formula	symmetry	case	theory	remark	result
CsAuCl3(112)/NaRhO2(0001)	-	-	ML-r2SCAN+rVV10 with HSE06 band edges	-	valence offset (film less substrate) 0.10 eV
HfSi on GaN(0001)	-	-	ML-r2SCAN with HSE06 band edges	this method failed a lab check	electron barrier 0.51 eV
Ca1 Pd8 Pt4	I4/mmm, tetragonal	(110) slab	ML-r²SCAN	-	surface energy 1.61 J/m²
Cu1 Dy1 Sr1	P-62m, hexagonal	-	ML-r²SCAN	-	resistivity at 300 K 73 μΩ cm
Gd3 In1 O6	R-3, rhombohedral	-	ML-GGA-PBEsol	-	electronic permittivity 4.42
RuB2/α-Ga2O3(0001) Schottky contact	-	-	ML-r2SCAN with HSE06 band edges	this method failed a lab check	electron barrier 0.52 eV
B3 In5 La2 O15	R3, rhombohedral	-	ML-r²SCAN	-	electronic permittivity 3.87
Co2AlSi2(11-20)/zinc-blende SiSn(110)	-	-	ML-r2SCAN+rVV10 with HSE06 band edges	this method failed a lab check	electron barrier 0.48 eV
I4/mmm Gd2BiO2(001) on I-42d AgInS2(110)	-	-	ML-r2SCAN+rVV10 with HSE06 band edges	this method failed a lab check; 4f levels left out	electron barrier -0.23 eV
Al3 As1 Br2 Na3 Sb1 Te2	P2_1, monoclinic	-	ML-r2SCAN+rVV10	-	bulk modulus 28.5 GPa
Al3 Ba2 Ir6 Mg1	P1, triclinic	Al and Ba on each other's sites, charge: 0	ML-r²SCAN	-	energy to exchange two nearby atoms 2.74 eV
Al2 As1 B1 Ca5 P6	P1, triclinic	-	ML-r2SCAN+rVV10	without LO-TO splitting	top optical phonon 762 cm⁻¹
interface between a-Ga0.9Dy0.1O1.5 and GaN	-	-	ML-r2SCAN with hybrid band edges	a learned potential made the glass; this method failed a lab check; 4f levels left out	electron barrier 0.51 eV
Al2 Ga1 Ti9	P4/mmm, tetragonal	-	ML-r²SCAN	-	predicted band gap 0.00 eV
SrMo4Re2N9	Amm2	-	ML-r²SCAN	-	shear modulus 90 GPa
CaSeO4·H2O	C2/c, monoclinic	(111) slab, from the bulk band edges	ML-r²SCAN	-	ionization potential 7.91 eV
Al1 Si2 Zn8	Immm, orthorhombic	(001) slab	ML-r²SCAN	-	work function 4.31 eV
Ba1 Sb2 Th1	I4_1/amd, tetragonal	Ba_i	ML-r2SCAN with HSE06 band edges	further charges may be stable	transition level above valence band (0/-1) 0.69 eV
R-3c LaAlO3(01-12) on Im-3m W(110)	-	-	ML-r2SCAN+rVV10	this method failed a lab check	work of separation 2.10 J/m²
Ti7TaC8	Fm-3m	neutral Ti vacancy, Ti-rich	ML-r²SCAN	-	defect formation energy 7.44 eV
Al1 La3 O6	Cmc2_1, orthorhombic	V_La, in the growth that favours it most	ML-r2SCAN with HSE06 band edges	further charges may be stable	formation energy with Fermi level in mid gap 1.20 eV
Bi1 Ni4 Pr4 Pt3	Cmcm, orthorhombic	-	ML-r2SCAN+rVV10	without LO-TO splitting	top optical phonon 215 cm⁻¹
Ga5 Sn1	Immm, orthorhombic	(013) slab	an ML model of the study of adsorption in HSE06+D4 (starting from r2SCAN's structures)	-	adsorption energy of F by HSE06+D4 -0.50 eV
Ce1 O6 Te2	P2_1/c, monoclinic	-	ML-r2SCAN+U and HSE06	-	static permittivity 18.9